ML-r2SCAN with HSE06 band edges predicts that a Ga antisite on the Mg site in As4Ga4MgS (space group R3m) (at the defect's most favorable μ limit) (remark: further charges may be stable) has a ΔH_f (E_F = E_VBM + E_g/2) of 0.18 eV. ML-r2SCAN gives amorphous Si74Al20La6 oxynitride with 22% N (remark: a learned potential made the glass) an estimated band gap including tail states of 3.54 eV. ML-r2SCAN with HSE06's shift predicts that melt-quenched amorphous hafnium tantalum silicon oxide (Hf0.55Ta0.35Si0.1O2.175) (remark: a learned potential made the glass; this method failed a lab check) has an estimated Tauc gap of 4.96 eV. ML-r2SCAN+rVV10 with HSE06 band edges gives boron nitride (0001) (P6_3/mmc) on top of MgO2H2(0001) (P-3m1) a valence band discontinuity ΔE_v (positive if higher in BN) of -0.87 eV. ML-r2SCAN gives BaCuY2 (space group Fmmm) a free-carrier plasma frequency of 2.26 eV. ML-r2SCAN gives the (100) surface of IrMg2Cu3 (space group P4/mmm) a workfunction of 3.87 eV. an ML model of a dielectric-dependent hybrid + SOC predicts that sodium tantalate/barium stannate, pseudomorphic on LaGaO3(001) (remark: this method failed a lab check) has a conduction band discontinuity ΔE_c (positive if higher in BaSnO3) of -0.84 eV. ML-HSE06 gives amorphous Sb69Sr19Ti6Sc6 oxide (remark: a learned potential made the glass) an estimated band gap including tail states of 3.85 eV. ML-r2SCAN+rVV10 gives As4BeGa4Se (space group R3m) a Tr(κ_L)/3 of the isotopically pure material at 300 K (BTE, r2SCAN functional) of 28.6 W m⁻¹ K⁻¹. ML-r2SCAN+rVV10 with HSE06 band edges predicts that gallium phosphide (110) (F-43m) on top of Ca3SiO(001) (Pnma) has a valence band discontinuity ΔE_v (positive if higher in GaP) of -1.18 eV. ML-r2SCAN gives the (111) surface of TaRhGe (space group F-43m) a surface energy of 2.23 J/m². ML-HSE06 + SOC predicts that In0.6875Al0.3125P/AlAs0.5625P0.4375, pseudomorphic on Si(001) (remark: this method failed a lab check) has a conduction band discontinuity ΔE_c (positive if higher in AlAs0.5625P0.4375) of -0.22 eV.